| Compound | Symmetry | System | Functional | Result |
|---|---|---|---|---|
| Zn5Hf6Si | Immm | - | ML-DFT-r2SCAN | unscreened free-carrier plasma energy ħω_p 3.29 eV |
| FeNi8Pb7I8O48 | P1 | - | ML-r²SCAN shifted to the HSE06 gap | Abbe number V_d 16.1 |
| AlSn2Sr5 | Ama2 | - | ML-DFT-r2SCAN | binding energy per atom relative to free atoms (SOC included) 2.87 eV per atom |
| InZnNiZr | F-43m | - | ML-DFT-r2SCAN | cohesive energy per atom 3.89 eV per atom |
| interface of Si0.15625Ge0.71875Sn0.125 with germanium, pseudomorphic on Si0.3125Ge0.6875(001) | - | - | ML-HSE06 with spin–orbit coupling | estimated band gap of Ge 0.70 eV |
| PaLi5O5 | C2/m | - | ML-DFT-r2SCAN | formation energy with SOC -2.71 eV per atom |
| Pm-3m TmTl(110) on Cmcm SrSn(010), fit 2 | - | - | ML-r²SCAN+rVV10 | Φ(TmTl) − Φ(SrSn) 1.71 eV |
| CrBiGeO5 | Pnnm | - | ML-DFT-r2SCAN | magnetic energy difference ΔE = E_other − E_FM (lowest-energy other order) -23 meV per magnetic atom |
| Sn2Cd2ZrSb3As3 | P3 | - | ML-r²SCAN+rVV10 | smallest intraband plasma frequency 0.82 eV |
| HgSr2Te3 | Pnma | - | ML-r²SCAN+rVV10 | phonon band centre 85 1/cm |
| MgCrFe2 | P4/mmm | - | ML-DFT-r2SCAN | cohesive energy per atom 3.40 eV per atom |
| TiMg3BaN4 | Cm | for T = 300 K | ML-DFT-r2SCAN | v_median of heat-carrying phonons 3.38 km/s |